Properties predicted by machine learning for real and hypothetical materials (not simulated directly)

[ML-r2SCAN+rVV10 with HSE06 band edges] corundum-type Al₂O₃(011̄2) with a Cd(0001) overlayer: Schottky barrier Φn = 3.72 eV
[ML-r2SCAN with hybrid band edges] a-Zr₀.₉P₀.₁S₂.₀₅ on a Ge substrate (remark: a learned potential made the glass; this method failed a lab check): conduction-band offset (Zr₀.₉P₀.₁S₂.₀₅ minus Ge) = 1.29 eV
[ML-DFT (r2SCAN)] LaZn₃As₃ [Cm], neutral Zn vacancy (VZn), Zn-rich: defect formation energy = 0.93 eV
[ML-DFT (r2SCAN)] MgIrMn₂ [P4/mmm], neutral Ir vacancy (VIr), Ir-rich: defect formation energy = 2.34 eV
[ML-r2SCAN+rVV10] Cs2SnHgS4 [I4/mcm], (332) surface: VBM depth below vacuum = 4.95 eV
[ML-DFT (r2SCAN)] barium oxide (BaO) [Fm3̄m], temperature: 300: isotropic average of the lattice thermal conductivity tensor at 300 K without isotopic disorder (phonon Boltzmann equation, r2SCAN meta-GGA) = 4.1 W m⁻¹ K⁻¹
[ML-hybrid DFT (HSE06)] Fr4TcO5 [I4]: predicted bandgap = 1.95 eV
[ML-r2SCAN+rVV10] graphite-type C(0001) with a K(110) overlayer (remark: this method failed a lab check): separation work = 0.51 J/m2
[ML-hybrid DFT (HSE06)] Ge₂Bi₂O₅ [P1̄], (011̄) slab, from the bulk band edges: VBM depth below vacuum = 4.91 eV
[ML-r2SCAN+rVV10] Ba₄SrCdI₁₂ [P2₁/c]: static k value = 9.8
[ML-DFT (r2SCAN)] Sr₃Cd₂Sn₄S₁₃ [I4̄], (112) slab: surface energy γ = 0.44 J/m2
[ML-HSE06 + spin-orbit coupling] interface of In₀.₈₁₂₅Al₀.₁₂₅Ga₀.₀₆₂₅As with Al₀.₄₃₇₅Ga₀.₅₆₂₅As₀.₅₆₂₅Sb₀.₄₃₇₅ grown on InAs₀.₅₆₂₅P₀.₄₃₇₅(110) (remark: this method failed a lab check): conduction-band offset (Al₀.₄₃₇₅Ga₀.₅₆₂₅As₀.₅₆₂₅Sb₀.₄₃₇₅ minus In₀.₈₁₂₅Al₀.₁₂₅Ga₀.₀₆₂₅As) = 0.63 eV
[ML-r2SCAN+rVV10] CdAl₄As₄S [R3m], Al and Cd on each other's sites, charge: 0: swap energy ΔE_swap for two nearby atoms = 0.41 eV
[ML-r2SCAN+U] LaNiO3 [I4/mcm]: enthalpy of formation = -2.49 eV atom⁻¹
[ML-r2SCAN+U] Be3Sn(PO4)4 [Pm]: predicted bandgap = 3.40 eV
[ML-DFT (r2SCAN)] a-Si₀.₇₆Ta₀.₁₆Sc₀.₀₈O₁.₇₄₉N₀.₁₉₄ (remark: a learned potential made the glass): energy of formation per atom = -2.74 eV atom⁻¹
[ML-hybrid DFT (HSE06)] TlPt₂Se₃ [P3̄m1], substitutional P on the Se site (PSe) (remark: further charges may be stable): acceptor ionization energy (0/1-) = 0.44 eV
[ML-r2SCAN on a learned potential's paths] Ca₆Fe₇O₁₆ [I4̄3d], V_Ca migration, path: the easiest: migration energy = 1.31 eV
[ML-DFT (r2SCAN)] ThPt₂Ga₂ [P2₁/c], (110) slab: surface energy γ = 1.32 J/m2
[ML-DFT (r2SCAN)] Eu3Ag2 [R-3], (01-18) surface: electron work function = 2.75 eV
[ML-r2SCAN+rVV10] Cmcm SnSe(010) on I4/m Ba2CaWO6(110) (remark: this method failed a lab check): ideal work of separation (W_sep) = 0.79 J/m2
[ML-r2SCAN+rVV10] C₁₄H₁₁N₃O₄ [P2₁], (012) slab: surface energy γ = 0.14 J/m2
[ML-DFT (r2SCAN)] Ca₆ScAl₂In₄ [I4/mmm]: ħω_p = 3.62 eV
[an ML model of a learned potential] amorphous As45Ga9S46: mass density ρm = 3.49 g/cc